Surrogate-model predictions

formula & symmetry & case & theory & remark & result \\
\hline
2H-MoS2 & P63/mmc & boron atom occupying a molybdenum site paired with calcium on the molybdenum site & estimated HSE06 & - & pair binding energy (B_Mo(-1) + Ca_Mo(-1) → B_Mo–Ca_Mo(-2)) 1.01 eV \\
corundum (Al2O3) & - & nearest-neighbour pair of the C_Al substitutional defect and the S_O substitutional defect & ML-HSE06 & shallow levels aren't counted & transition level above valence band (0/-1) 5.07 eV \\
zinc-blende GaSb & - & nearest-neighbour pair of the F-on-Sb substitution and a single F atom replacing Sb & ML-predicted HSE06 & shallow levels aren't counted & +2/0 level, VBM-referenced 0.23 eV \\
bixbyite In2O3 & Ia-3 & 1NN complex of a single W atom replacing In with one Mo atom in place of a host In atom & surrogate HSE06 & shallow levels aren't counted & +5/+4 charge-state transition energy above the VBM 1.34 eV \\
wurtzite AlN & P63mc & potassium on the aluminum site paired with a zirconium atom occupying an aluminum site & surrogate HSE06 & - & binding energy (positive if they attract) (K_Al(+1) + Zr_Al(+1) → K_Al–Zr_Al(+2)) 0 eV \\
silicon & - & Cl_Si-Ga_Si pair & ML-estimated HSE06 & shallow levels aren't counted & E(+1/0) − E_VBM 0.91 eV \\
polar orthorhombic HfO2 & Pca21 & substitutional Ta on the Hf site and substitutional W on the Hf site side by side & ML-HSE06 & - & pair binding energy at total charge -7 -0.73 eV \\
In0.5Ga0.5As, with In and Ga in alternate (001) planes (the real alloy is mostly random) & - & W_Ga-V_Ga pair & estimated HSE06 & - & binding energy for all-neutral constituents 1.62 eV \\
rutile SnO2 & - & C at an interstitial site paired with an interstitial Na atom at nearest-neighbour distance & estimated HSE06 & shallow levels aren't counted & +5/+3 charge-state transition energy above the VBM 1.37 eV \\
HfZrO4 & Pc & Ag on Zr's site next to I on O's site, an ordered alloy & surrogate HSE06 & - & binding energy (Fermi level at the host's own trapped hole's level) 2.85 eV \\
SiGe, ordered as zinc blende (the real alloy is random) & - & nearest-neighbor pair of a F atom at an interstitial site and a Co interstitial & ML-HSE06 & - & Fermi-level-dependent binding energy at the conduction band's bottom 0.55 eV \\
zinc-blende GaAs & - & Fe_Ga-N_As pair & estimated HSE06 & - & equilibrium binding energy at mid-gap 0.36 eV \\
α-Ge & - & Si_Ge substitutional defect immediately neighbouring Ni occupying one Ge site & ML-HSE06 & - & defect-pair binding energy for Ni_Ge(0) + Si_Ge(0) → Ni_Ge–Si_Ge(0) 0.05 eV \\
A-type La2O3 & - & Ca atom occupying a La site paired with F on the O site & ML-HSE06 & - & binding energy of the complex formed via Ca_La(-1) + F_O(+1) → Ca_La–F_O(0) 0.29 eV \\
antiferrodistortive SrTiO3 & - & first-neighbour pair formed by Ta at a site normally held by Sr and N on the O sublattice & surrogate HSE06 & - & binding energy (Fermi level at mid-gap) 0.47 eV \\
wurtzite ZnO & - & substitutional Ta on the Zn site with one As atom in place of a host O atom as its nearest neighbour & ML-estimated HSE06 & shallow levels aren't counted & +3/+2 level, VBM-referenced 0.15 eV \\